# Predictions of a model fitted to DFT for real and hypothetical materials

cubic Sr2MnSnO6 [Fm-3m] by ML-DFT (r2SCAN) → effective mass of electrons 0.5 m₀
interface between Nb3La and Al2O3 by ML-DFT (r2SCAN) (remark: a learned potential made the glass; this method failed a lab check) → effective work function 3.4 eV
monoclinic In3Al3SiS8 [C2], Al-on-In antisite (Al_In) by ML-r2SCAN with HSE06 band edges (remark: further charges may be stable) → trap level Et − Ev (0/-1) 1.7 eV
trigonal Ba2BiFeO6 [P-31m] by ML-r2SCAN+U → static dielectric constant κ 28
CoMn2SiO4 [Cm] by ML-r2SCAN+U → effective mass of a hole (m*h) 2.9 m₀
6H-SiC(0001) with a Cu2Sb overlayer by ML-DFT (r2SCAN) → interfacial energy 1.7 J m⁻²
cubic Ir3Ga3P4 [Im-3m] by ML-DFT (r2SCAN) → rigidity modulus 95 GPa
monoclinic ordered AlAs0.2P0.8 [P2_1], Al-on-As antisite (Al_As) by ML-r2SCAN+rVV10 with HSE06 band edges (remark: further charges may be stable) → trap level Et − Ev (0/-1) 1.3 eV